These calculated values have been blurred a little, so none is exact.

Approximate r2SCAN meta-GGA puts the segregation energy E_seg from the GaAs interior for Sc_Ga or Sc_In at the In0.5Ga0.5P/GaAs(001) interface (at a coverage of 1.56 × 10¹⁴ atoms cm⁻²) at about -0.32 eV.
Using approximate r2SCAN meta-GGA, we find that the minimum segregation energy for Au in Ir at 800 K is about -1.26 eV.
For the (F_O + V_Ge) complex in alpha-quartz germanium dioxide (P3_121) (remark: F_O–v_Ge can rearrange into a lower defect; v_Ge can rearrange into a lower defect), we find the approximate HSE06 hybrid DFT binding energy Eb (neutral defects, positive if bound) to be about 4.32 eV.
Evaluating the (1-/2-) charge transition level below the CBM for Ge on Si's site next to Mg on Si's site in alpha-quartz SiO2 (P3221) with approximate HSE06 hybrid DFT gives about 4.74 eV.
The approximate HSE06 hybrid DFT value of the binding energy Eb (Fermi level at the conduction band minimum, positive if bound) for the (F_O + P_Si) complex in zircon-type hafnium silicate (remark: some electrons of F_O–P_Si(-6) may be the host's own; F_O–P_Si(-6) may not be converged; the host may rearrange around F_O–P_Si(-6); the host may rearrange around F_O(-1); some electrons of P_Si(-5) may be the host's own; P_Si(-5) may not be converged) is 1.34 eV.
We consider the (Al_Mg + F_O) complex in B1 magnesium oxide, for which the approximate HSE06 hybrid DFT binding energy Eb (neutral defects, positive if bound) is 0.65 eV.
The metastable (2+/1+) charge transition level below the CBM obtained with approximate HSE06 hybrid DFT for the (F_O + S_O) complex in monoclinic gallium oxide is 3.8 eV.
Using approximate HSE06 hybrid DFT, we find that the binding energy Eb ((N_O–Zn_Sn)^{••} formed from N_O^{••} + Zn_Sn^{×}, positive if bound) for N on O's site next to Zn on Sn's site in rutile SnO2 (P42/mnm) is about 4.9 eV.
Turning to 1L-CaFI/1L-arsenene, the approximate r2SCAN+rVV10 with HSE06 band edges electron barrier from arsenene into CaFI amounts to about 1.5 eV.
The predicted ΔE relative to the closest pair (lowest found, q = -2, d = 3.08 Å) for C on N's site next to Mg on Al's site in wurtzite AlN (P63mc), using approximate r2SCAN meta-GGA, is about -0.70 eV.
System: migration of the B interstitial in cubic CaF2 (calcium fluoride) (Fm-3m, fluorite-type, 3+ charge state) (remark: 1 of the search's elastic bands or relaxations gave no result, which could hide a lower path); functional: approximate HSE06 hybrid DFT; energy barrier for three-dimensional migration: 1.14 eV.
